Learned estimates of DFT results for known or invented materials (not first-principles results)

compound  symmetry  method  result
TiSi(110)  Pnma, orthorhombic  ML-PBEsol  work function 4.0 eV
GeNb5WSbS6  Pm, monoclinic  ML-r2SCAN  bulk modulus 87 GPa